Output of a DFT surrogate:

Q: What does ML-r2SCAN give for the (001) surface of FrCs3Tc4Pt6F18 (Amm2) (from the bulk band edges)?
A: The ionization potential is 3.92 eV.

Task: estimate the ML-HSE06 result for Zn3BaSe4 (02-21) (No. 152) (from the bulk band edges).
Answer: ionization potential 5.70 eV

Q: What does ML-HSE06 give for the (010) surface of Gd2Si2O7 (Cmc21) (from the bulk band edges)?
A: The ionization potential is 8.04 eV.

Task: estimate the ML-r2SCAN result for NaH2PO4 (010) (No. 43) (from the bulk band edges).
Answer: ionization potential 7.79 eV

Task: estimate the ML-r²SCAN+U result for WFeSrBaO6 (11-1) (No. 5) (from the bulk band edges).
Answer: ionization potential 3.35 eV

Q: What does ML-r²SCAN+rVV10 give for In16Al8Sb3P21 (110) (No. 216) (from the bulk band edges)?
A: The ionization potential is 5.27 eV.

Task: estimate the ML-HSE06 result for the (101) surface of NiAlF5 (Immm) (from the bulk band edges).
Answer: ionization potential 9.94 eV

Task: estimate the ML-HSE06 result for TiZrO4 (100) (No. 109) (from the bulk band edges).
Answer: ionization potential 8.26 eV